Estimates, from a fitted model

# ML-estimated E_g [eV]
BaP$_{3}$HO$_{9}$ is 7.94
Sm$_{2}$Ti$_{3}$ZnO$_{10}$ (I4/mmm, no. 139) is 3.31
Zn$_{0.93}$Cd$_{0.07}$Se is 2.56
Fe$_{0.84}$Tb$_{0.16}$VO$_{4}$ is 1.79
In$_{8}$S$_{1.58}$Te$_{13.42}$ is 0.99
GaHSe$_{2}$ is 3.04
Yb$_{0.8}$Dy$_{0.2}$Al$_{3}$C$_{3}$ is 1.17
CoH$_{3}$ is 2.03
KVSiO$_{5}$ is 2.44
Ba$_{2}$SiS$_{2}$Te$_{2}$ is 2.42
AlInAs$_{2}$ (F-43m, no. 216) is 1.55
CdBiIO$_{2}$ is 2.57
Rb2CaF2 is 2.32
Cs$_{0.5}$K$_{0.5}$SmCdSe$_{3}$ (Cmcm, no. 63) is 2.43
K$_{8}$TeS$_{6}$ is 2.16
BiClSe$_{0.4}$S$_{0.6}$ is 1.62
Na$_{1.8}$Li$_{1.2}$Sb (P6$_{3}$/mmc, no. 194) is 1.36
Cd$_{0.92}$Be$_{0.08}$Te is 1.69
K3Ag9(PS4)4 is 2.70
ZnTe3 is 0.97
Ag$_{1.96}$Li$_{0.04}$In$_{2}$GeS$_{6}$ is 2.29
K$_{0.8}$Rb$_{0.2}$SmGeSe$_{4}$ is 2.22
La$_{3}$CuAlSe$_{7}$ is 2.05
Sr$_{3}$Sb$_{0.4}$Bi$_{0.66}$N$_{0.97}$O$_{0.05}$ is 0.90